Estimates, from a fitted model

# ML-estimated Debye θ [kelvin]; ML-estimated total thermal conductivity [W/(m K)]; ML-estimated CTE [10⁻⁶/K]
Co3Se2, 309, 2.85, 15.2
Ti1.34Ni2Sn1.66 (#136), 347, 3.52, 12.2
Ti2Ni0.77Ir3.23B3, 430, 8.9, 7.7
YAgSi2, 403, 20.2, 12.9
K5LaBr8, 156, 0.65, 35.4
AlGeTe3, 185, 1.05, 13.6
Mo0.73Re0.27, 408, 24.9, 6.1
HoInN2, 424, 7.6, 9.2
Pr0.931Bi0.049Sb0.81S1.21, 258, 7.2, 13.6
KCd4Sb3, 122, 0.88, 25.4
Sc0.88Ti0.12Al3, 584, 54, 15.5
AlHgNb, 343, 16.1, 10.7
CeRhIn4.4Sn0.6 (#123), 218, 25.5, 15.5
YbMg2Si2, 374, 5.2, 14.4
EuBi2, 140, 8.5, 17.6
NaOs2O6, 352, 5.9, 6.6
Nd4Os3O12, 411, 2.92, 7.5
Cs6MgO8 (#225), 171, 0.67, 28.8
Mn2SiGe3, 439, 9.9, 15.6
Eu2B8Fe7, 539, 8.0, 9.7
RbP13, 268, 3.62, 19.9
Ga0.6Ni0.4Pt, 267, 17.8, 12.5
Zr2Pt3Si5, 360, 5.4, 9.6
Sr2Co2ZnAs2O2, 266, 2.87, 15.8